Estimates for ideal, clean interfaces

{"compound": "monoclinic Ag2SiS3(001)/orthorhombic Ca2Si(100)", "method": "ML-predicted r2SCAN+rVV10", "work of separation [J/m²]": 1.66}
{"compound": "δ-NbN(100)/trigonal Ag2F(01-11)", "method": "ML-predicted r2SCAN+rVV10", "work of separation [J/m²]": 2.16}
{"compound": "pyrochlore Bi2Ir2O7(100)/tetragonal WSi2(001)", "method": "ML-predicted r2SCAN+rVV10", "work of separation [J/m²]": 2.83}
{"compound": "orthorhombic CaTiO3(010)/rock-salt NaH(100)", "method": "ML-predicted r2SCAN+rVV10", "work of separation [J/m²]": 0.85}
{"compound": "tetragonal Y2BiO2(103)/γ′-Cu3Al(100)", "method": "ML-predicted r2SCAN+rVV10", "work of separation [J/m²]": 1.55}
{"compound": "cubic Ir(111)/cubic SiC2N4(100)", "method": "ML-predicted r2SCAN+rVV10", "remark": "this method failed a lab check: work of separation", "work of separation [J/m²]": 1.11}
{"compound": "L21 Co2FeAl(100)/rock-salt InTe(100)", "method": "ML-predicted r2SCAN+rVV10", "work of separation [J/m²]": 2.19}
{"compound": "Pnma Cr3C2(001) on I4/mmm Ba2ZrS4(001)", "method": "ML-predicted r2SCAN+rVV10", "remark": "this method failed a lab check: work of separation", "work of separation [J/m²]": 1.64}
{"compound": "Ni(001) bonded to Mo2N(001)", "method": "ML-predicted r2SCAN+rVV10", "remark": "this method has passed no lab check, and failed one on pairs that react", "work of separation [J/m²]": 4.01}
{"compound": "K(110) bonded to quartz-type GeO2(0001)", "method": "ML-predicted r2SCAN+rVV10", "remark": "this method failed a lab check: a work of adhesion's change between two substrates", "work of separation [J/m²]": 0.87}
{"compound": "Fm-3m DyH2(110) on Im-3m Cr(111)", "method": "ML-predicted r2SCAN+rVV10", "work of separation [J/m²]": 2.2}
{"compound": "Ce(001) bonded to LiNbO3(11−20)", "method": "ML-predicted r2SCAN+rVV10", "remark": "this method failed a lab check: a work of adhesion's change between two substrates", "work of separation [J/m²]": 2.12}
{"compound": "body-centered tetragonal In(001)/orthorhombic CaMnO3(010)", "method": "ML-predicted r2SCAN+rVV10", "remark": "this method failed a lab check: work of separation", "work of separation [J/m²]": 1.56}
{"compound": "AgMg(110) on Li-ended LiAlO2(101) (γ-LiAlO2 structure)", "method": "ML-predicted r2SCAN+rVV10", "remark": "this method failed a lab check: a work of adhesion's change between two substrates", "work of separation [J/m²]": 0.73}
{"compound": "cubic NbC(100)/trigonal SnS2(0001)", "method": "ML-predicted r2SCAN+rVV10", "remark": "this method failed a lab check: work of separation", "work of separation [J/m²]": 0.89}
{"compound": "orthorhombic Mo2C(010)/fcc Co(110)", "method": "ML-predicted r2SCAN+rVV10", "work of separation [J/m²]": 4.04}